Machine-learning estimates for real and hypothetical materials.

ML-r2SCAN meta-GGA gives In2NbO5 in C2/c (remark: without LO-TO splitting) a highest zone-center phonon of 778 cm⁻¹.
ML-r2SCAN meta-GGA predicts that ordered In1.5Ga0.5O3 in R-3 has a mean lattice thermal conductivity with one isotope of each element at 300 K by the Boltzmann equation in r2SCAN of 12 W/(m K).
ML-r2SCAN+rVV10 predicts that a dilute Al impurity in elemental bismuth in R-3m has a heat of solution from its element of 0.8 eV.
ML-r2SCAN+rVV10 predicts that MgAu2GeSe4 in I-4 has a plasma frequency of 0.8 eV.
ML-r2SCAN+rVV10 with HSE06 band edges gives an In (101) coating on Sr-ended orthorhombic perovskite-structured SrZrO3 (101) an electron barrier of 1.5 eV.
ML-HSE06 hybrid DFT predicts that the Cs2Cd2Te2S(001) surface in C2/m (from the bulk band edges) has an ionization energy of 4.1 eV.
ML-HSE06 with spin-orbit coupling where it matters, over all directions gives SrCeCuSe2S in Cmcm an electron effective mass of 0.7 electron masses.
ML-DFT (PBEsol) predicts that SbO2 in P42/mnm has a phonon-limited resistivity at 300 K of 23 μΩ cm.
ML-r2SCAN meta-GGA predicts that TiCu2Al on a N-terminated diamond (110) substrate has an interface energy of 4.7 J/m².
ML-r2SCAN+rVV10 gives Rb3BSe3 in P21/c (at 300 K) an isotopically pure lattice thermal conductivity of 0.4 W/(m K).
ML-r2SCAN with HSE06 band edges predicts that Y on Ca's site in Sr3CaO4 in Cmmm (remark: further charges may be stable) has a transition level above valence band (+1/0) of 4.8 eV.
ML-r2SCAN meta-GGA predicts that the Ag3GaAl4(010) surface in Pmn21 has a work function of 4.4 eV.
ML-r2SCAN meta-GGA gives the a-Al2O3–BeGa interface, with 7 O/nm² at the interface (remark: a learned potential made the glass; this method failed a lab check) an effective work function of 4.2 eV.
ML-r2SCAN meta-GGA gives a single Pd ↔ Rh site swap in Mg2RhPd in Fm-3m (charge: 0) an energy to exchange two nearby atoms of 0.0 eV.
ML-RPBE gives the MgFe6Sn6(0001) surface in P6/mmm an adsorption energy of OH by RPBE of -0.4 eV.
ML-r2SCAN meta-GGA predicts that Ru2TiNbMoIn in C2/m has a phonon-limited resistivity at 300 K of 47 μΩ cm.
ML-r2SCAN with HSE06 band edges predicts that YGa6 on Si(110) (remark: this method failed a lab check) has an electron barrier of 0.5 eV.
ML-r2SCAN+rVV10 gives Zn(0001) on C-ended MoC(0001) (tungsten carbide structure) (remark: this method failed a lab check) a work of separation of 2.7 J/m².
ML-r2SCAN meta-GGA predicts that Zr2Pt2Zn in R-3m has a predicted band gap of 0.0 eV.
ML-r2SCAN+rVV10 gives amorphous Ge24Si6Se70 (remark: a learned potential made the glass) a density of 3.9 g/cm³.
ML-r2SCAN+rVV10 gives amorphous 22.7In2O3·42.9MgO·24.5SnO2·9.8WO3 (remark: a learned potential made the glass) a formation energy of -2.2 eV/atom.
ML-r2SCAN+rVV10 gives ordered ZnTe0.8S0.2 in I-4m2 (remark: without LO-TO splitting) a highest zone-center phonon of 287 cm⁻¹.
ML-r2SCAN with HSE06 band edges predicts that N on O's site in Sc2W3O12 in Pbcn (in the growth that favours it most) (remark: further charges may be stable) has a formation energy with Fermi level in mid gap of 3.0 eV.
ML-r2SCAN+rVV10 with HSE06 band edges gives W on Nb's site in Rb2AgNbS4 in Fddd (remark: further charges may be stable) a transition level above valence band (0/-1) of 3.0 eV.